# Surrogate-model predictions for known or invented materials (not simulated directly)

Task: estimate the ML-r²SCAN result for amorphous SiO2/HfO2 with a mixed-oxide dipole layer (75% Mo, 25% Lu) (remark: a learned potential made the glass; this method failed a lab check; the HfO2 is largely crystalline).
Answer: Vth change -0.166 V